# ML estimates (not calculations)

ML-HSE06 run on monoclinic As2 Ga1 In1 S1 Zn1 (Cm, #8) finished: predicted energy gap = 1.23 eV
ML-HSE06 run on rhombohedral Ge1 S2 (R-3m, #166) finished: predicted energy gap = 1.33 eV
ML-HSE06 with spin-orbit coupling run on cubic B1 Cs1 I4 (F-43m, #216) finished: predicted energy gap = 3.24 eV
ML-HSE06 run on orthorhombic Ni2 O5 Sc2 (Pbam, #55) finished: predicted energy gap = 4.31 eV
ML-HSE06 run on triclinic Ag22 C15 O3 (P1, #1) finished: predicted energy gap = 0.09 eV
ML-HSE06 run on rhombohedral F1 O18 Ru6 Si4 (R3, #146) finished: predicted energy gap = 0.90 eV
ML-HSE06 run on orthorhombic Cd1 K2 Te2 (Ibam, #72) finished: predicted energy gap = 2.70 eV
ML-HSE06 run on orthorhombic Ag2 O3 P1 (Cmc2_1, #36) finished: predicted energy gap = 0.64 eV
ML-HSE06 run on orthorhombic K1 Mo1 Se3 Th1 (Cmme, #67) finished: predicted energy gap = 0.00 eV
ML-HSE06 run on tetragonal Al1 Ce1 Si1 (P4_2/nmc, #137) finished: predicted energy gap = 0.00 eV
ML-HSE06 run on Bi4Te5O (C2/m) finished: predicted energy gap = 0.33 eV
ML-HSE06 run on tetragonal Au4 Bi2 Sr1 (I4/mmm, #139) finished: predicted energy gap = 0.00 eV
ML-QSGW run on triclinic Al2 Cu1 Ge1 O6 (P-1, #2) finished: predicted energy gap = 6.15 eV
ML-HSE06 run on tetragonal Al4 Ga6 Ge2 S3 Te3 (I4/m, #87) finished: predicted energy gap = 1.42 eV
ML-HSE06 run on PtZr2GeO8 (I-42m) finished: predicted energy gap = 3.40 eV
ML-HSE06 run on tetragonal Ni9 O22 P3 Pt1 V2 (I-4m2, #119) finished: predicted energy gap = 2.17 eV